# Approximate values from a learned model for known or invented materials

ML-r2SCAN+rVV10 with HSE06 band edges predicts that a C atom occupying a Se lattice site (CSe) in tetragonal ordered CdTe0.5Se0.5 (I-42d, #122) (in the growth that favours it most) (remark: further charges may be stable) has a formation energy for EF in the middle of the band gap of 4.3 eV.